1. monoclinic Sc2MnSi2 [C2/m], (001) surface plane: ML-r²SCAN work function φ 3.78 eV
2. orthorhombic TiSnSi [Fdd2], (100) surface plane: ML-r²SCAN work function φ 4.05 eV
3. rhombohedral Ti7N8 [R-3m], (0001) surface plane: ML-r²SCAN work function φ 6.40 eV
4. hexagonal B5Pb3 [P63/mcm], (0001) surface plane: ML-r²SCAN work function φ 3.83 eV